These calculated values have been blurred a little, so none is exact

| Formula | Space group | System | Theory | Remark | Migration enthalpy (along [0 0 1]) [eV] |
|---|---|---|---|---|---|
| GeO2 | P3121 | mobile interstitial In in charge state +1, α-quartz | approximate HSE06 | The lowest form's or the saddle's largest moves, in the smaller cell and then in HSE06, add up to over 0.8 Å, so HSE06's value is less sure | 1.01 |